Learned estimates of DFT results for real and hypothetical materials:

Crystal; Method; Remark; Work of separation [J m-2]
Fm-3m Pt(110) on I41/a ZrGeO4(001); ML-r2SCAN+rVV10; this method failed a lab check; 1.23